Estimated by a model fitted to DFT

surrogate r2SCAN meta-GGA gives diffusion of the I_Ta-v_Ta complex in tantalum in Im3̄m, No. 229 (bcc) a migration barrier of 1.12 eV.
ML-predicted HSE06 hybrid DFT predicts that the gallium–strontium complex (Ga_O–Sr_Mg) in magnesium oxide has a binding energy (positive if they attract) (Ga_O(+5) + Sr_Mg(0) → Ga_O–Sr_Mg(+5)) of 0.53 eV.
ML-predicted HSE06 hybrid DFT predicts that Fe on Ga's site next to interstitial Co in wurtzite GaN in P63mc (remark: shallow levels aren't counted) has a transition level above valence band (+1/0) of 2.16 eV.
estimated HSE06 hybrid DFT predicts that B on Si's site next to P on O's site in alpha-quartz SiO2 in P3221 has a binding energy (positive if they attract) (B_Si(-1) + P_O(+1) → B_Si–P_O(0)) of 2.76 eV.
ML-HSE06 hybrid DFT gives Fe on Al's site next to Y on Al's site in θ-Al2O3 in C2/m (remark: shallow levels aren't counted) a transition level above valence band (0/-1) of 3.9 eV.
estimated HSE06 hybrid DFT gives La on W's site next to a vacancy of W in 2H-WSe2 in P63/mmc (remark: shallow levels aren't counted) a transition level above valence band (0/-1) of 0.63 eV.
estimated HSE06 hybrid DFT gives a substitutional vanadium atom complexed with a lattice vacancy in diamond (carbon) (remark: shallow levels aren't counted) a transition level above valence band (-2/-3) of 5.14 eV.
estimated HSE06 hybrid DFT predicts that the lutetium–titanium complex (Lu_Zn–Ti_Zn) in zinc oxide (remark: shallow levels aren't counted) has a transition level above valence band (+3/+2) of 1.85 eV.
surrogate HSE06 hybrid DFT gives the beryllium–lithium complex (Be_B–Li_B) in h-boron nitride in P6₃/mmc, No. 194 a binding energy (positive if they attract) (Be_B(-1) + Li_B(+1) → Be_B–Li_B(0)) of 1.71 eV.
ML-HSE06 hybrid DFT predicts that the tungsten–iron complex (W_Hf–Feᵢ) in monoclinic hafnium oxide (remark: shallow levels aren't counted) has a transition level above valence band (0/-1) of 4.66 eV.
ML-predicted HSE06 hybrid DFT predicts that the beryllium–manganese complex (Be_In–Mnᵢ) in bixbyite indium oxide has a binding energy (positive if they attract) (Be_In(-1) + Mn_i(+1) → Be_In–Mn_i(0)) of 1.49 eV.
ML-predicted r2SCAN meta-GGA gives nitrogen hopping between interstitial positions in silicon carbide in P6₃mc, No. 186 (4H, 3- charge state) a migration barrier of 2.36 eV.